Surrogate-model predictions

ML-predicted HSE06 hybrid DFT gives B on Cu's site next to F on O's site in cuprite Cu2O a pair binding energy (positive = bound) for (B(Cu)-F(O))[+1] from B(Cu)[+1] + F(O)[0] of 1.52 eV.

ML-HSE06 hybrid DFT gives F on Si's site next to O on C's site in 4H-SiC (space group P63mc) a pair binding energy (positive = bound) for (F(Si)-O(C))[−1] from F(Si)[−1] + O(C)[0] of 4.36 eV.